However they are worded, all statements below give machine-learned estimates of the named method's results, not calculations or measurements. Some random noise has been added.

The predicted work of separation after relaxation for the Al(001)-on-Ti-ended aluminium diboride-type TiB2(0001) interface carrying 4.2 atoms/nm² of S (remark: not checked against measurements), using ML-r2SCAN, is about 1.4 J/m2.
The ML-r2SCAN+rVV10 result for the interfacial work of separation of the Pt(111)/rock salt-type VN(001) stack with 9.8e14 N atoms per square centimetre between the layers (remark: this method has passed no lab check, and failed one on pairs that react) is 1.5 J/m2.
ML-r2SCAN predicts the film-substrate work of separation (including relaxation, with the impurity remaining on the surface where it is more stable) for the Ba(110)/TaN-ended ε-Fe2N-type Ta2N(10-11) junction incorporating 7.8 atoms/nm² of Cl (remark: not checked against measurements) to be about 0.7 J/m².
Density functional theory with ML-r2SCAN+rVV10 puts the relaxed separation work for Ga(010) in contact with WSi2(101) (molybdenum disilicide structure) across an interface containing 6.2 O atoms per square nanometre (remark: this method has passed no lab check, and failed one on pairs that react) at 1.69 J/m².
The ML-r2SCAN result for the work of separation (relaxed, with the impurity staying on whichever surface gives the lower energy) of zabuyelite-type Li2CO3(001) covered first with 2.9 atoms/nm² of Mn and then with Ir(001) (remark: not checked against measurements) is about 0.54 J/m2.
According to ML-r2SCAN, the relaxed adhesion energy (work per area to split the interface, minimized over which surface keeps the impurity) for Pt(111) on fluorite-type CaF2(111) with Cl at a dose of 9.0e14 cm^-2 trapped beneath the film (remark: not checked against measurements) equals 0.04 J/m2.
